## Zr5GeBi3 in P6_3/mcm, Zr–Bi antisite pair, charge: 0
ML-r2SCAN results
energy cost of swapping two nearby atoms: 2.41 eV

## TaIrIn in I4mm
ML-r2SCAN results
bulk modulus K: 187 GPa

## amorphous Ge76Ta24 oxynitride with 18% N
ML-HSE06 results
remark: a learned potential made the glass
predicted energy gap including band tails: 3.67 eV

## Nb4VW5 in P-6m2
ML-r2SCAN results
enthalpy of formation: 0.00 eV atom⁻¹